Surrogate-model predictions

A pair made of As substituting for Zr and Cd substituting for Zr (AsZr–CdZr) in m-ZrO2 was studied in ML-predicted DFT-HSE06 (remark: shallow levels aren't counted), where its transition level above valence band (+1/0) equals 1.07 eV.

Within ML-DFT-HSE06, a pair made of Se substituting for O and Be in an interstitial position (Se_O–Be_i) in HfO2 in Pca2_1 (remark: shallow levels aren't counted) is found to have a transition level above valence band (+4/+2) of 1.43 eV.